Machine-learning estimates, not calculations

Compound	Symmetry	System	Method	Remark	Result
orthorhombic Si2N2O	-	oxygen at a silicon site next to a fluorine atom at an interstitial site	estimated HSE06	-	binding energy (positive if they attract) (O_Si(+1) + F_i(-1) → O_Si–F_i(0)) 3.35 eV
In2O3	Ia-3	+4 state of interstitially diffusing Mn, bixbyite	ML-r2SCAN	-	migration energy 1.3 eV
cubic InP	F-43m	O_P-Ni_i pair	estimated HSE06	shallow levels aren't counted	0/-1 level relative to the VBM 1.32 eV
α-Al2O3	-	substitutional Se on the O sublattice next to the O vacancy	estimated HSE06	shallow levels aren't counted	ε(+3/+2) above the valence band maximum 0.98 eV
2H-WS2	P63/mmc	Ti replacing a W atom paired with a Ti_W substitution	ML-predicted HSE06	shallow levels aren't counted	charge transition level (-1/-2) below the conduction band minimum 0.95 eV
monoclinic Ga2O3	-	extra, interstitial O atom beside a Zn_Ga substitution	ML-estimated HSE06	shallow levels aren't counted	transition level above valence band (+1/0) 0.8 eV
4H-SiC	P63mc	Al_Si-F_i pair	ML-HSE06	-	charge-neutral pair binding energy 2.75 eV
ZnO	P63mc	molybdenum migration by the vacancy mechanism, wurtzite, on Zn's site, paired with a vacancy of Zn, charge -1	ML-predicted r2SCAN	-	energy barrier for diffusion (excluding formation) 1.71 eV
SnO	P4/nmm	interstitial potassium diffusion, tetragonal, charge +1	estimated r2SCAN	-	activation energy for migration 0.58 eV
α-quartz SiO2	-	extra K atom between lattice sites directly beside the Na-on-Si substitution	estimated HSE06	-	binding energy with the Fermi level at the conduction band's bottom 0.82 eV
monoclinic ZrO2	-	Sc on the Zr site paired with a Zr vacancy	ML-predicted HSE06	-	binding energy (positive if they attract) (Sc_Zr(-1) + v_Zr(-2) → Sc_Zr–v_Zr(-3)) -0.06 eV
zinc-blende GaAs	-	Ga on As's site next to Mg on Ga's site	ML-predicted HSE06	shallow levels aren't counted	ε(-1/-2) − E_V 1.11 eV
polar orthorhombic HfO2	-	Sc at a Hf site paired with W substituting for Hf	estimated HSE06	shallow levels aren't counted	thermodynamic charge transition level (0/-1) from the valence band 3.67 eV
HfZrO4	Pc	1NN complex of Zr at an interstitial site with interstitial Na, an ordered alloy	ML-estimated HSE06	shallow levels aren't counted	thermodynamic 0/-1 level above the valence band 4.91 eV
silicon	-	interstitial Si paired with a single Pt atom replacing Si at nearest-neighbour distance	ML-HSE06	shallow levels aren't counted	ε(+1/0) above the valence band maximum 0.42 eV
ZnS	-	Ru interstitial carrying total charge +2, zinc-blende	ML-r2SCAN	-	hopping barrier for long-range diffusion 1.23 eV
diamond	-	single Fe atom replacing C in the first coordination shell of Be occupying one C site	ML-estimated HSE06	shallow levels aren't counted	transition level above valence band (-1/-2) 4.95 eV
wurtzite AlN	P63mc	Fe_Al-Si_Al pair	estimated HSE06	-	binding energy (positive if they attract) (Fe_Al(0) + Si_Al(+1) → Fe_Al–Si_Al(+1)) 0.04 eV
InGaZnO4	P2/m	Ga vacancy beside Be replacing a Zn atom, an ordered alloy	ML-predicted HSE06	shallow levels aren't counted	ε(0/-2) referenced to the valence band edge 1.64 eV
bixbyite Y2O3	-	As_O-Zn_Y pair	ML-estimated HSE06	-	reaction energy gain for As_O(+1) + Zn_Y(-1) → As_O–Zn_Y(0) 1.93 eV
bulk 2H-MoS2	-	interstitial Mn next to interstitial Ni	surrogate HSE06	-	energy released by the reaction Mn_i(0) + Ni_i(0) → Mn_i–Ni_i(0) 0.29 eV
wurtzite BeO	-	single Fe interstitial and Ge substituting for Be side by side	estimated HSE06	-	binding energy at E_F = the valence band's top -3.67 eV
zinc-blende BAs	-	Ta interstitial [+2]	ML-predicted r2SCAN	-	migration barrier 2.15 eV
wurtzite GaN	-	complex of the Ga vacancy and an O interstitial	ML-estimated HSE06	-	complex binding energy for total charge -2 1.67 eV